Surrogate-model predictions for possibly hypothetical materials (not calculations)

Within ML-r2SCAN+rVV10, LaMg (100) on LuVO4 (100) (remark: this method failed a lab check) is found to have a work per unit area to separate the interface into two free surfaces of 1.84 J/m2. MgWO4 (110) on Ba2SnO4 (001) was studied in ML-r2SCAN+rVV10 (remark: this method failed a lab check), where its work per unit area to separate the interface into two free surfaces equals 0.78 J/m2. Within ML-r2SCAN+rVV10, CuGaSe2 (110) on Cs2S3 (110) (remark: this method failed a lab check) is found to have a work per unit area to separate the interface into two free surfaces of 0.35 J/m2. Fm-3m SrF2(110) on P-43n Ag3PO4(110) was studied in ML-r2SCAN+rVV10 (remark: this method failed a lab check), where its work per unit area to separate the interface into two free surfaces equals 0.81 J/m2. Within ML-r2SCAN+rVV10, V2GaC (0001) on Zn2SnO4 (001) [spinel (100)], lattice match 3 (remark: this method failed a lab check) is found to have a work per unit area to separate the interface into two free surfaces of 3.19 J/m2. Within ML-r2SCAN+rVV10, TaSi2 (0001) on YCu5 (0001), lattice match 3 (remark: this method failed a lab check) is found to have a work per unit area to separate the interface into two free surfaces of 3.64 J/m2. NbC (100) on CuAl2 (110), lattice match 2 was studied in ML-r2SCAN+rVV10 (remark: this method failed a lab check), where its work per unit area to separate the interface into two free surfaces equals 1.84 J/m2. Within ML-r2SCAN+rVV10, P-3m1 Ti2O(0001) on P4mm BaTiO3(100) (remark: this method failed a lab check) is found to have a work per unit area to separate the interface into two free surfaces of 3.26 J/m2. Within ML-r2SCAN+rVV10, Im-3m V(110) on F-43m ZnSe(110) (remark: this method failed a lab check) is found to have a work per unit area to separate the interface into two free surfaces of 2.35 J/m2. FeNi (100) on AgCoO2 (0001) was studied in ML-r2SCAN+rVV10 (remark: this method failed a lab check), where its work per unit area to separate the interface into two free surfaces equals 2.78 J/m2. Sb2S3 (101) on Cu (110), lattice match 2 was studied in ML-r2SCAN+rVV10 (remark: this method failed a lab check), where its work per unit area to separate the interface into two free surfaces equals 1.52 J/m2. Within ML-r2SCAN+rVV10, GeS (100) on Cr2O3 (0001) (remark: this method failed a lab check) is found to have a work per unit area to separate the interface into two free surfaces of 0.83 J/m2. Within ML-r2SCAN+rVV10, YSi (010) on cubic C (111) (remark: this method failed a lab check) is found to have a work per unit area to separate the interface into two free surfaces of 4.31 J/m2. Within ML-r2SCAN+rVV10, LaB6 (111) on hexagonal MoTe2 (0001) (remark: this method failed a lab check) is found to have a work per unit area to separate the interface into two free surfaces of 0.45 J/m2. Within ML-r2SCAN+rVV10, ScB12 (111) on YPt3 (110) (remark: this method failed a lab check) is found to have a work per unit area to separate the interface into two free surfaces of 4.88 J/m2. NbSi2 (0001) on hexagonal La (0001) was studied in ML-r2SCAN+rVV10 (remark: this method failed a lab check), where its work per unit area to separate the interface into two free surfaces equals 2.87 J/m2. Ag2F (10-10) on YCo5 (10-10) was studied in ML-r2SCAN+rVV10 (remark: this method failed a lab check), where its work per unit area to separate the interface into two free surfaces equals 3.12 J/m2. Within ML-r2SCAN+rVV10, HgIn (01-12) on BaBr2 (001) (remark: this method failed a lab check) is found to have a work per unit area to separate the interface into two free surfaces of 0.36 J/m2. Within ML-r2SCAN+rVV10, I4/mcm TlInSe2(100) on Imma Zn2SnO4(100) [spinel (110)] (remark: this method failed a lab check) is found to have a work per unit area to separate the interface into two free surfaces of 0.80 J/m2. Fm-3m PaN(100) on Pm-3m Ni3Si(111) was studied in ML-r2SCAN+rVV10 (remark: this method failed a lab check), where its work per unit area to separate the interface into two free surfaces equals 3.22 J/m2. Within ML-r2SCAN+rVV10, Li (110) on Rb2HgO2 (110), lattice match 2 (remark: this method failed a lab check) is found to have a work per unit area to separate the interface into two free surfaces of 1.28 J/m2. Within ML-r2SCAN+rVV10, ThOS (001) on KO (111) (remark: this method failed a lab check) is found to have a work per unit area to separate the interface into two free surfaces of 0.29 J/m2. PtIn2 (110) on trigonal Si3N4 (10-10) was studied in ML-r2SCAN+rVV10 (remark: this method failed a lab check), where its work per unit area to separate the interface into two free surfaces equals 1.79 J/m2. Within ML-r2SCAN+rVV10, Ag2F (10-10) on Ba3SiO5 (112) (remark: this method failed a lab check) is found to have a work per unit area to separate the interface into two free surfaces of 1.09 J/m2. Ti3InN (100) on Au (111) was studied in ML-r2SCAN+rVV10 (remark: this method failed a lab check), where its work per unit area to separate the interface into two free surfaces equals 3.08 J/m2. Within ML-r2SCAN+rVV10, RbNdS2 (0001) on WS2 (0001) (remark: this method failed a lab check) is found to have a work per unit area to separate the interface into two free surfaces of 0.23 J/m2. Within ML-r2SCAN+rVV10, BaTe2 (101) on SrTiO3 (100), lattice match 2 (remark: this method failed a lab check) is found to have a work per unit area to separate the interface into two free surfaces of 0.82 J/m2. Within ML-r2SCAN+rVV10, RbAlF4 (001) on Ir2Si (010) (remark: this method failed a lab check) is found to have a work per unit area to separate the interface into two free surfaces of 0.21 J/m2. CaIn2P2 (0001) on Bi2Se3 (0001) was studied in ML-r2SCAN+rVV10 (remark: this method failed a lab check), where its work per unit area to separate the interface into two free surfaces equals 0.94 J/m2. Within ML-r2SCAN+rVV10, RuB2 (110) on tetragonal ZrO2 (101) (remark: this method failed a lab check) is found to have a work per unit area to separate the interface into two free surfaces of 1.62 J/m2. ZrRu (100) on cubic HfO2 (111) was studied in ML-r2SCAN+rVV10 (remark: this method failed a lab check), where its work per unit area to separate the interface into two free surfaces equals 2.04 J/m2. Within ML-r2SCAN+rVV10, ZnO (10-10) on In6S7 (001) (remark: this method failed a lab check) is found to have a work per unit area to separate the interface into two free surfaces of 0.85 J/m2.